{"formula": "La2MgZrO6", "sg": "P21/c", "case": "Al on Zr's site, in the growth that favours it most", "xc": "ML-r²SCAN with HSE06 band edges", "remark": "further charges may be stable", "formation energy with Fermi level in mid gap [eV]": -0.2}
{"formula": "CaPt3Cu2", "sg": "Cmmm", "case": "neutral Ca vacancy, Ca-rich", "xc": "ML-DFT-r2SCAN", "defect formation energy [eV]": 4.4}